# Surrogate-model predictions (not simulated directly)

F11 Hf2 K1 V1 [C2/m] was studied in ML-HSE06 hybrid DFT, where its estimated E_gap equals 4.0 eV.
Ag2 Be1 Ca1 F12 [P-1] was studied in ML-HSE06 hybrid DFT, where its estimated E_gap equals 2.6 eV.
Within ML-DFT (PBEsol), C1 Os1 [Fm-3m] is found to have a formation energy of 0.3 eV atom⁻¹.
Zn2AlTaN4 [I-4] was studied in ML-r2SCAN meta-GGA, where its formation energy equals -0.9 eV atom⁻¹.
Within ML-r2SCAN+rVV10, Cu2 Ga2 Sr1 [I41/amd] is found to have an estimated E_gap of 0.0 eV.
Within ML-r2SCAN+rVV10 with HSE06 band edges, the zirconium(0001)/β-gallia-type gallium oxide (100) interface is found to have an n-type SBH of 0.1 eV.
SmErS3 [P63cm] was studied in ML-r2SCAN meta-GGA, where its isotopically pure average lattice thermal conductivity at room temperature (r2SCAN, BTE) equals 4 W m-1 K-1.
Within ML-r2SCAN+rVV10, the (211) surface of SnInSe2 [Amm2] is found to have a surface energy γ of 0.4 J/m^2.
CoAuSe2 [R-3m] was studied in ML-r2SCAN meta-GGA, where its estimated E_gap equals 0.1 eV.
Within ML-r2SCAN meta-GGA, Co5 Ga1 Hf5 Zn2 Zr6 [P4/mmm] is found to have an estimated E_gap of 0.0 eV.
Within an ML model of a dielectric-dependent hybrid+SOC, LaAl0.75Sc0.25O3/La0.5Y0.5InO3 on LaScO3(001) (remark: this method failed a lab check) is found to have an E_v(first layer) - E_v(second layer) of -0.1 eV.
Within ML-r2SCAN+rVV10, Au4 Ni1 S3 [P-1] is found to have a plasma frequency ω_p of 1.3 eV.